# Predictions of a model fitted to DFT

| Compound | Functional | Remark | Material density [g cm⁻³] |
|---|---|---|---|
| glassy Fe–Cr–B (67 at.% Fe, 11 at.% Cr and 22 at.% B) | ML-r²SCAN | a learned potential made the glass | 7.2 |
| Co–Zr–B–Se glass (70 at.% Co, 14 at.% Zr, 5 at.% B and 11 at.% Se) | ML-r²SCAN | a learned potential made the glass | 8.0 |
| AlTiHfZrOx glass (Al:Ti:Hf:Zr = 54:29:11:6) | ML-r2SCAN+rVV10 | a learned potential made the glass | 4.5 |
| Ga–In–As–Te glass (75 at.% Ga, 9 at.% In, 7 at.% As and 9 at.% Te) | ML-r2SCAN+rVV10 | a learned potential made the glass | 5.8 |
| MgSiAlOx glass (Mg:Si:Al = 49:46:5) | ML-r2SCAN+rVV10 | a learned potential made the glass | 2.8 |
| ZnWOx glass (Zn:W = 62:38) | ML-r2SCAN+rVV10 | a learned potential made the glass | 6.0 |
| Si-Al-Zr-O-N glass (cation ratio Si:Al:Zr = 64:24:12, N/(N+O) = 0.18) | ML-r2SCAN+rVV10 | a learned potential made the glass | 3.0 |
| ZrTaTiOx glass (Zr:Ta:Ti = 73:22:5) | ML-r2SCAN+rVV10 | a learned potential made the glass | 6.1 |
| Ga–Te–S glass (13 at.% Ga, 36 at.% Te and 51 at.% S) | ML-r2SCAN+rVV10 | a learned potential made the glass | 4.1 |
| WGeKZnOx glass (W:Ge:K:Zn = 40:34:19:7) | ML-r2SCAN+rVV10 | a learned potential made the glass | 4.7 |
| Al-Y-Hf-O-N glass (cation ratio Al:Y:Hf = 76:14:10, N/(N+O) = 0.41) | ML-r2SCAN+rVV10 | a learned potential made the glass | 4.3 |
| SiPbGeOx glass (Si:Pb:Ge = 61:25:14) | ML-r2SCAN+rVV10 | a learned potential made the glass | 4.1 |
| Pb–Te–S glass (55 at.% Pb, 36 at.% Te and 9 at.% S) | ML-r2SCAN+rVV10 | a learned potential made the glass | 7.4 |
| glassy In–Si (81 at.% In and 19 at.% Si) | ML-r²SCAN | a learned potential made the glass | 6.2 |
| amorphous Ga50Hf26Si14Y10 oxide | ML-r2SCAN+rVV10 | a learned potential made the glass | 6.0 |
| Mg–Si–Te glass (7 at.% Mg, 27 at.% Si and 66 at.% Te) | ML-r2SCAN+rVV10 | a learned potential made the glass | 4.4 |
| Si-La-O-N glass (cation ratio Si:La = 87:13, N/(N+O) = 0.88) | ML-r2SCAN+rVV10 | a learned potential made the glass | 3.6 |
| amorphous Si16Te58S26 | ML-r2SCAN+rVV10 | a learned potential made the glass | 4.3 |
| W–Ge–As glass (40 at.% W, 14 at.% Ge and 46 at.% As) | ML-r2SCAN+rVV10 | a learned potential made the glass | 10.4 |
| TaLaAlOx glass (Ta:La:Al = 59:22:19) | ML-r2SCAN+rVV10 | a learned potential made the glass | 6.9 |
| hafnium aluminum oxide glass (Al/(Hf+Al) = 0.03) | ML-r2SCAN+rVV10 | a learned potential made the glass | 9.4 |
| As–Te–Se glass (31 at.% As, 39 at.% Te and 30 at.% Se) | ML-r2SCAN+rVV10 | a learned potential made the glass | 5.0 |
| germanium boron oxide glass (B/(Ge+B) = 0.24) | ML-r2SCAN+rVV10 | a learned potential made the glass | 3.3 |
| TeLaHfSiOx glass (Te:La:Hf:Si = 39:33:22:6) | ML-r2SCAN+rVV10 | a learned potential made the glass | 6.2 |
| tantalum aluminum titanium oxide glass (Al/(Ta+Al+Ti) = 0.16, Ti/(Ta+Al+Ti) = 0.04) | ML-r2SCAN+rVV10 | a learned potential made the glass | 6.9 |
| Si-Ge-O-N glass (cation ratio Si:Ge = 88:12, N/(N+O) = 0.32) | ML-r2SCAN+rVV10 | a learned potential made the glass | 2.8 |
| Ta–Si glass (58 at.% Ta and 42 at.% Si) | ML-r²SCAN | a learned potential made the glass | 12.1 |
| amorphous W44La27Sc17Ba12 oxynitride with 39% N | ML-r2SCAN+rVV10 | a learned potential made the glass | 6.6 |
| glassy Ni–Mo–Al (52 at.% Ni, 29 at.% Mo and 19 at.% Al) | ML-r²SCAN | a learned potential made the glass | 8.3 |
| tin tantalum oxide glass (Ta/(Sn+Ta) = 0.16) | ML-r2SCAN+rVV10 | a learned potential made the glass | 6.8 |
| amorphous Ge9Bi59S32 | ML-r2SCAN+rVV10 | a learned potential made the glass | 6.5 |
| amorphous Nb50Hf38La12 oxide | ML-r2SCAN+rVV10 | a learned potential made the glass | 6.4 |